Estimates, from a fitted model

For each compound: ML-estimated lattice thermal conductivity [W/(m K)]; ML-estimated highest phonon frequency [cm⁻¹]
SrGa2CdS5 is 1.59 407
MgNaP is 2.90 331
In2Pd7.52Re0.48Se (space group P4/mmm) is 1.89 228
Ta0.81Co0.97Fe0.03Sb is 2.70 286
Fe2SbAsSe5 is 1.52 293
Ta2MnB2 is 49.6 679
Mn3Si0.36P0.64 is 7.1 448
AgHoTe2 is 0.78 156
In12SbAs9P2 is 10.9 304
RuGe0.05Sb2Te0.95 is 1.56 232
Cs2In8Se13 is 0.95 250
Sr2Cd2As3 is 1.43 190
Ba0.85Co0.95SbRu0.05 is 1.93 244
La0.89Fe4Sb11.32Ga0.7 is 1.43 251
RbNdMoSeS3 is 1.63 422
ZnAgAs is 0.99 197
KIr6P4 is 7.3 460
GeSbTe3 (space group R-3) is 0.77 271
Hf2TbNi4As4 is 3.68 279
Pb0.67Sn0.33S is 0.81 169
CaMg2P2 is 5.9 321
FeSb1.4TeN0.6 is 2.22 549
RbAlSe2 is 1.14 411
Tb(InSe2)3 is 0.95 222
GeAg3As7 is 0.99 278
Sr3InAs3 is 1.32 212
tellurium monoxide (TeO) is 3.94 530
CuIn0.44Al0.56Te2 is 4.26 313
FeBiSO is 3.05 511
MnAlAg2 is 3.04 233
RuGe0.12Sb2Te0.88 is 1.29 236
ZrInTe is 4.07 206